Machine-learning estimates, not calculations

Formula & Symmetry & System & Method & Remark & Result \\
\hline
monoclinic HfO2 & P21/c & Be interstitial directly beside substitutional Cd on the Hf site & surrogate HSE06 & shallow levels aren't counted & ε(+2/+1) measured down from the conduction band edge 5.21 eV \\
wurtzite GaN & P63mc & F interstitial in the first coordination shell of the Fe_i defect & ML-HSE06 & shallow levels aren't counted & ε(+2/+1) measured down from the conduction band edge 2.72 eV \\
monoclinic ZrO2 & - & one Sb atom in place of a host Zr atom and a single Al atom replacing Zr side by side & ML-predicted HSE06 & shallow levels aren't counted & energy of the 0/-2 transition below the conduction band bottom 1.52 eV \\